Machine-learning estimates, not calculations

surrogate HSE06 gives Sr on Ga's site next to interstitial Be in wurtzite GaN in P63mc an E_bind (energy cost of separating the pair) for p-type limit, E_F = E_v of 0.66 eV.
ML-estimated HSE06 predicts that the complex formed by phosphorus incorporated on the silicon sublattice and titanium incorporated on the zirconium sublattice (P_Si–Ti_Zr) in zircon (ZrSiO₄) has an E_bind (energy cost of separating the pair) for P_Si⁻¹ + Ti_Zr⁻² -> (P_Si–Ti_Zr)⁻³ of -0.03 eV.
ML-estimated HSE06 predicts that the complex formed by arsenic incorporated on the oxygen sublattice and chlorine incorporated on the oxygen sublattice (As_O–Cl_O) in sapphire (aluminum oxide) has an E_bind (energy cost of separating the pair) for As_O⁺² + Cl_O⁺¹ -> (As_O–Cl_O)⁺³ of -0.04 eV.
ML-HSE06 gives the complex formed by gallium incorporated on the germanium sublattice and yttrium incorporated on the germanium sublattice (Ga_Ge–Y_Ge) in α-quartz germania an E_bind (energy cost of separating the pair) for Fermi level at the host's own trapped hole's level of 0.57 eV.
estimated HSE06 predicts that Ti on Mo's site next to W on Mo's site in 2H-MoS2 in P63/mmc has an E_bind (energy cost of separating the pair) for neutral pair from neutral constituents of -0.13 eV.
ML-HSE06 gives the complex formed by sulfur incorporated on the oxygen sublattice and silicon incorporated on the indium sublattice (S_O–Si_In) in bixbyite indium(III) oxide an E_bind (energy cost of separating the pair) for S_O⁺² + Si_In⁺¹ -> (S_O–Si_In)⁺³ of 0.49 eV.
estimated HSE06 gives the complex formed by fluorine incorporated on the oxygen sublattice and niobium incorporated on the hafnium sublattice (F_O–Nb_Hf) in ferroelectric orthorhombic hafnia an E_bind (energy cost of separating the pair) for E_F = E_v + E_g/2 of -0.19 eV.
ML-estimated HSE06 predicts that the complex formed by sodium incorporated on the tungsten sublattice and niobium incorporated on the tungsten sublattice (Na_W–Nb_W) in 2H-tungsten diselenide has an E_bind (energy cost of separating the pair) for Na_W⁰ + Nb_W⁻¹ -> (Na_W–Nb_W)⁻¹ of 0.31 eV.
ML-estimated HSE06 gives N on C's site next to Ti on C's site in C in Fd-3m an E_bind (energy cost of separating the pair) for neutral pair from neutral constituents of 2.16 eV.
ML-HSE06 predicts that Zr on Si's site next to interstitial H in β-Si3N4 in P63/m has an E_bind (energy cost of separating the pair) for Zr_Si⁰ + Hᵢ⁻¹ -> (Zr_Si–Hᵢ)⁻¹ of 0.93 eV.
ML-predicted HSE06 predicts that the complex formed by arsenic incorporated on the oxygen sublattice and tantalum incorporated on the zinc sublattice (As_O–Ta_Zn) in zincite (zinc oxide) has an E_bind (energy cost of separating the pair) for E_F = E_v + E_g/2 of 1.78 eV.
ML-estimated HSE06 predicts that Cl on F's site next to Si on F's site in CaF2 in Fm-3m has an E_bind (energy cost of separating the pair) for neutral pair from neutral constituents of 1.33 eV.